Machine-learning estimates, not calculations

With ML-predicted r2SCAN+rVV10, we obtain for D88 Ti5Si3(10-10) on a rhombohedral Ni3C(01-12) substrate a work of separation of 4.69 J/m².
With ML-predicted r2SCAN+rVV10, we obtain for body-centered cubic Nb(111) on an orthorhombic BaMgF4(010) substrate (remark: this method failed a lab check: work of separation) a work of separation of 0.82 J/m².
Calculations on cubic TaN(100) on a cubic NbRuSb(100) substrate with ML-predicted r2SCAN+rVV10 (remark: this method failed a lab check: work of separation) yield a work of separation of 2.38 J/m².
With ML-predicted r2SCAN+rVV10, we obtain for tetragonal VNi3(101) on a tetragonal Ta2Si(101) substrate a work of separation of 5.15 J/m².